Estimates, from a fitted model

ML-estimated band gap [eV]:
Cd₂Ga₄Te₇: 1.7
ordered YCl₀.₂₅I₀.₇₅O (No. 129): 4.8
Ga3Te2.4Se0.6: 1.5
BiBr₅Rb₂: 2.6
AlHo₃Se₆: 2.2
Ge2Ru: 0.36
Yb₃P₂: 0.62
NdHoO₃: 5.3
Ag2Al2S3Se: 3.1
WS1.44Se0.56: 1.9
Sr3FeSi2RhO10: 2.1
TlBi₀.₉Sb₀.₁SeS (No. 166): 0.27
Zr₀.₉₂Ti₀.₀₈S₂.₉₂: 1.8
Si₀.₇₄Ge₀.₂₆O₂: 7.3
CsZr₀.₇₄W₁.₂₆O₆: 3.6
Dy₁.₉₅Tb₀.₀₅SrNiO₅: 2.6